Predictions of a model fitted to DFT for possibly hypothetical materials:

1. TiCoSb₂O₈ in Cmmm, T/K = 300: ML-r2SCAN+U isotopically pure lattice thermal conductivity 19.3 W/(m K)
2. Sn₂BeMgP₄ in I-4, Mn_Mg, at the allowed chemical potentials that minimize its formation energy: ML-r2SCAN with HSE06 band edges (remark: further charges may be stable) formation energy with Fermi level in mid gap 0.13 eV
3. interface between LaZn and CdZnTe₂(001): ML-r2SCAN with HSE06 band edges (remark: this method failed a lab check) electron barrier 0.11 eV
4. melt-quenched amorphous Si₀.₄₁B₀.₃₄Al₀.₂₅O₁.₀₁₉N₀.₄₅₈: ML-r2SCAN+rVV10 (remark: a learned potential made the glass) Young's modulus 106 GPa